Surrogate-model predictions

ML-predicted r²SCAN+rVV10 gives C2/m CuAl(001) on Pm-3m ThRh3(100) a separation work of 5.74 J/m^2.

ML-predicted r²SCAN+rVV10 gives the tetragonal Ni2B(110)/orthorhombic KO(111) interface (remark: this method failed a lab check: work of separation) a separation work of 0.65 J/m^2.

ML-predicted r²SCAN+rVV10 gives the A15 W(110)/ζ-Fe2N-type V2C(110) interface a separation work of 6.4 J/m^2.

ML-predicted r²SCAN+rVV10 predicts that the orthorhombic RuB2(110)/cubic BaNbO3(100) interface has a separation work of 2.04 J/m^2.

ML-predicted r²SCAN+rVV10 gives Pbca HfO2(001) on Pnma BaBr2(100) a separation work of 0.83 J/m^2.

ML-predicted r²SCAN+rVV10 predicts that the pyrochlore Bi2Ir2O7(100)/triclinic HfZrO4(001) [baddeleyite (001)] interface (remark: this method failed a lab check: work of separation) has a separation work of 1.15 J/m^2.

ML-predicted r²SCAN+rVV10 gives Pnma BiCuS2(001) on Fm-3m HgF2(100) a separation work of 0.77 J/m^2.

ML-predicted r²SCAN+rVV10 gives the 413 MAX phase AlTi4N3(0001)/rhombohedral RbTmS2(0001) interface (remark: this method failed a lab check: work of separation) a separation work of 0.4 J/m^2.

ML-predicted r²SCAN+rVV10 predicts that the hexagonal Dy(10-10)/B2 NdCd(111) interface has a separation work of 2.15 J/m^2.

ML-predicted r²SCAN+rVV10 predicts that the hexagonal Ti2InN(0001)/orthorhombic Ba2ZnAs2(110) interface (remark: this method failed a lab check: work of separation) has a separation work of 1.54 J/m^2.

ML-predicted r²SCAN+rVV10 predicts that the tetragonal InPS4(100)/tetragonal BaHI(001) interface has a separation work of 0.2 J/m^2.

ML-predicted r²SCAN+rVV10 predicts that the B2 PrCd(100)/cubic ZnS(100) interface (remark: this method failed a lab check: work of separation) has a separation work of 2.68 J/m^2.